## Ca2In on GaN(10-10)
ML-DFT-r2SCAN results
interfacial energy σ: 0.38 J/m2

## orthorhombic perovskite-type LaInO3(100)/Pd(001) interface
ML-r²SCAN+rVV10 with HSE06 band edges results
barrier height Φ_Bn: 2.00 eV

## a-(SiO2)0.701(Bi2O3)0.299
ML-r²SCAN+rVV10 results
remark: a learned potential made the glass
density (d): 5.59 g/cm^3

## cubic V2Lu2O7 [Fd-3m]
ML-r²SCAN+U and HSE06 results
total (electronic + ionic) dielectric constant: 151